Surrogate-model predictions

With ML-estimated HSE06, we obtain for a Zn–C defect pair (ZnC–CSi) in 4H-CSi a pair binding energy (energy cost of separating the pair) for Fermi level at the conduction band minimum of 1.47 eV.